Machine-learning estimates, not calculations

Within ML-estimated r²SCAN+rVV10, tetragonal Mo2B(211)/monoclinic Zn2V2O7(110) (remark: this method failed a lab check: work of separation) is found to have an interface separation energy of 2.05 J/m^2. I4/mcm Co2B(101) on P6/mmm MgB2(0001) was studied in ML-estimated r²SCAN+rVV10, where its interface separation energy equals 4.44 J/m^2. tetragonal CoSn2(100)/cubic LaRh2(111) was studied in ML-estimated r²SCAN+rVV10, where its interface separation energy equals 2.45 J/m^2. Ni2B(101) (CuAl2 type) covered by Pd(111) was studied in ML-estimated r²SCAN+rVV10 (remark: this method has passed no lab check, and failed one on pairs that react), where its work of interfacial separation per unit area equals 4.15 J/m^2. Within ML-estimated r²SCAN+rVV10, P63/mmc PtSn(10-11) on Fd-3m Ti2C(100) is found to have an interface separation energy of 3.16 J/m^2. Within ML-estimated r²SCAN+rVV10, Ca-terminated CaTiO3(010) (orthorhombic perovskite type) covered by Ga(010) (remark: this method failed a lab check: a work of adhesion's change between two substrates) is found to have a work of interfacial separation per unit area of 0.88 J/m^2. hexagonal Ti2AlC(0001)/cubic Mg2Sn(111) was studied in ML-estimated r²SCAN+rVV10 (remark: this method failed a lab check: work of separation), where its interface separation energy equals 2.21 J/m^2. Within ML-estimated r²SCAN+rVV10, L12 NbRh3(111)/tetragonal InBi(102) is found to have an interface separation energy of 2.53 J/m^2. fcc Pb(100)/defect chalcopyrite ZnAl2Se4(100) was studied in ML-estimated r²SCAN+rVV10 (remark: this method failed a lab check: work of separation), where its interface separation energy equals 0.26 J/m^2. NaTaO3(010) (orthorhombic perovskite type) covered by V(110) was studied in ML-estimated r²SCAN+rVV10 (remark: this method failed a lab check: a work of adhesion's change between two substrates), where its work of interfacial separation per unit area equals 1.23 J/m^2. fcc Au(111)/α2-Ti3Al(20-21) was studied in ML-estimated r²SCAN+rVV10, where its interface separation energy equals 4 J/m^2. Within ML-estimated r²SCAN+rVV10, cubic Co2MnSi(111)/B2 PrMg(110) is found to have an interface separation energy of 3.22 J/m^2. tetragonal MnPd(101)/orthorhombic Ru5Si3(110) was studied in ML-estimated r²SCAN+rVV10, where its interface separation energy equals 4.01 J/m^2. Pbam Y4C5(110) on I4/mmm NbPd3(001) was studied in ML-estimated r²SCAN+rVV10, where its interface separation energy equals 3.04 J/m^2. C15 LuIr2(111)/L21 Co2FeAl(111) was studied in ML-estimated r²SCAN+rVV10, where its interface separation energy equals 3.89 J/m^2. Within ML-estimated r²SCAN+rVV10, MoSi2(110) (molybdenum disilicide type) covered by Ca(001) (remark: this method has passed no lab check, and failed one on pairs that react) is found to have a work of interfacial separation per unit area of 1.95 J/m^2.